Approximate values from a learned model for materials that may not exist (not simulated directly):

InxGa1−xAs (x = 0.25)/InxAl1−xP (x = 0.6875) interface, pseudomorphic on InP(110); ML-HSE06 + spin-orbit coupling (remark: this method failed a lab check); electron barrier from the first layer into the second: 0.61 eV
Cs3RbCu2P2 in Pm; ML-r²SCAN+rVV10; estimated band gap: 0.99 eV
Ti16P3C3N8 in R-3m; ML-r2SCAN; plasma frequency: 2.75 eV
CoSi2/6H-SiC(0001) contact; ML-r²SCAN with HSE06 band edges (remark: this method failed a lab check); electron barrier: 1.02 eV